Surrogate-model predictions

diamond-cubic Ge in Fd-3m, H atom at an interstitial site beside K at a Ge site / ML-HSE06 / association energy for K_Ge(-1) + H_i(+1) → K_Ge–H_i(0) 1.38 eV
monoclinic ZrO2, F on O's site next to W on Zr's site / ML-estimated HSE06 / stabilization energy of the pair in F_O(+1) + W_Zr(-1) → F_O–W_Zr(0) 0.3 eV
monoclinic HfO2, nearest-neighbor pair of interstitial H and Ti in place of one Hf atom / ML-predicted HSE06 / binding energy of the -3 complex -0.36 eV
silicon, Ga on Si's site next to interstitial Be / ML-predicted HSE06 / binding energy of the pair in charge state -1 0.15 eV